# A fitted model's guesses for possibly hypothetical materials

ML-r2SCAN run on MgCuSmS3 (P212121) finished: electronic permittivity = 7.2
ML-r2SCAN run on Sn7Cd2Ag4Li6TeSe4S16 (I-4) finished: electronic permittivity by r2SCAN = 5.7
ML-HSE06 run on strontium lutetium oxide (Cmcm) finished: electronic permittivity = 3.7
ML-HSE06 run on CaBF10P (P-62m) finished: electronic permittivity = 1.9
ML-HSE06 run on C6H4Cl2S2NiO (P2/c) finished: electronic permittivity = 3.4
ML-HSE06 run on (H3O)Sc(H5O2)F5·2H2O (Pc) finished: electronic permittivity = 2.0
ML-r2SCAN and HSE06 run on C6H5IO (P21/c) finished: electronic permittivity = 3.2
ML-HSE06 run on KAl2O6H6Br (P-3m1) finished: electronic permittivity = 2.4